These calculated values have been blurred a little, so none is exact

4H-SiC, Ti diffusing interstitially, doubly positive, unpaired electrons: 2
functional: approximate HSE06
migration barrier (within the (0 0 1) plane): 2.34 eV

α-quartz GeO2, Si diffusing interstitially, net charge +4
functional: approximate r2SCAN
remark: The lowest form's or the saddle's largest moves, in the smaller cell and then in HSE06, add up to over 0.8 Å, so HSE06's value is less sure
migration barrier (along [0 0 1]): 2.15 eV